Estimates from a network trained on simulations for materials that may not exist.

We ran ML-DFT (r2SCAN) on the (001) surface of Fe5TbP3 (P4/n, no. 85) and found that its WF is 3.3 eV.
We ran ML-DFT (r2SCAN) on a Re3Hf electrode on HfSiO4 (remark: a learned potential made the glass) and found that its unrelaxed work of separation is 2.3 J m-2.
We ran ML-DFT (r2SCAN) on Si12Ge8W15 (I4/mmm, no. 139) and found that its plasma energy is 2.8 eV.
We ran ML-DFT (r2SCAN) on Ru3Th2La (P2/c, no. 13) and found that its estimated band gap is 0.0 eV.
When GaCrSb8P8O36 (P-1, no. 2) is calculated with ML-DFT (r2SCAN), the effective mass of a hole (m*_h) is 13 m₀.
We ran ML-DFT (r2SCAN) on Sr0.71Si0.29O1.29 glass (remark: a learned potential made the glass) and found that its estimated electronic band gap taking tail states into account is 3.6 eV.
When the (10-12) surface of Ti2Si (P63/mmc) is calculated with ML-DFT (r2SCAN), the γ_surf is 2.1 J m-2.
We ran ML-r2SCAN+rVV10 on P-3m1 AgScSe2(10-12) on Pn-3m SiC2N4(100) (remark: this method failed a lab check) and found that its work of separation is 0.9 J m-2.
We ran ML-r2SCAN+rVV10 on the (112) surface of Tl3Pu2SnTe6 (I41/amd) and found that its WF is 4.5 eV.
We ran ML-r2SCAN+D3 on As0.53Se0.47 glass (remark: a learned potential made the glass) and found that its energy of formation per atom is 0.0 eV/atom.
We ran an ML model of the study of adsorption in HSE06 (starting from r2SCAN+rVV10's structures) on the (010) surface of CuMgGaSe3 (Cc) and found that its HSE06 adsorption energy of C is 4.8 eV.
When amorphous SiTiO4 on InSb is calculated with ML-r2SCAN with hybrid band edges (remark: a learned potential made the glass; this method failed a lab check), the conduction band offset (CBO, barrier for electrons) is 2.6 eV.